Machine-learning estimates, not calculations

crystal & space group & system & method & result \\
\hline
anatase TiO₂ & - & As substitutional on Ti neighboring interstitial H (As_Ti–Hᵢ) & estimated hybrid DFT (HSE06) & binding energy of the complex for Fermi level at the conduction band minimum (energy cost of separating the pair) 0.41 eV \\
rutile GeO2 & P42/mnm & C on Ge's site next to interstitial C & estimated hybrid DFT (HSE06) & binding energy of the complex for (C_Ge–Cᵢ)⁴⁺ formed from C_Ge⁰ + Cᵢ⁴⁺ (energy cost of separating the pair) 2.46 eV \\
monoclinic HfO2 & P21/c & In on Hf's site next to interstitial Be & ML-hybrid DFT (HSE06) & binding energy of the complex for neutral pair from neutral constituents (energy cost of separating the pair) 3.81 eV \\
cubic diamond (C) & - & substitutional Ag impurity neighboring interstitial Cu (Ag_C–Cuᵢ) & ML-hybrid DFT (HSE06) & binding energy of the complex for (Ag_C–Cuᵢ)⁰ formed from Ag_C⁻ + Cuᵢ⁺ (energy cost of separating the pair) 3.4 eV \\
wurtzite AlN & - & Mg substitutional on Al neighboring a Ta substitutional on Al (Mg_Al–Ta_Al) & surrogate hybrid DFT (HSE06) & binding energy of the complex for neutral pair from neutral constituents (energy cost of separating the pair) 4.36 eV \\
cubic BAs & - & Be substitutional on B neighboring a Mo substitutional on B (Be_B–Mo_B) & surrogate hybrid DFT (HSE06) & binding energy of the complex for (Be_B–Mo_B)⁻ formed from Be_B⁻ + Mo_B⁰ (energy cost of separating the pair) 0.19 eV \\
2H-MoS₂ & - & F substitutional on S neighboring interstitial Cu (F_S–Cuᵢ) & estimated hybrid DFT (HSE06) & binding energy of the complex for neutral pair from neutral constituents (energy cost of separating the pair) 0.89 eV \\
3C-SiC & - & In substitutional on Si neighboring a Si vacancy (In_Si–V_Si) & ML-predicted hybrid DFT (HSE06) & binding energy of the complex for (In_Si–V_Si)⁺ formed from In_Si⁰ + V_Si⁺ (energy cost of separating the pair) 1 eV \\